Properties predicted by machine learning for real and hypothetical materials:

crystal, space group, method, remark, result
La3GdO4F4, Pmm2, ML-HSE06, -, predicted E_gap 6.17 eV
amorphous Co79As17Al4, -, ML-r2SCAN with HSE06's shift, a learned potential made the glass; this method failed a lab check, predicted optical gap E_opt from Tauc extrapolation 2.93 eV
Zn6O, Pmmn, ML-r2SCAN, without LO-TO splitting, top zone-centre optical mode 422 cm⁻¹
Pt(001)/Na2O(111) (antifluorite structure), -, ML-r2SCAN+rVV10, this method failed a lab check, work of interfacial separation per unit area 0.92 J m-2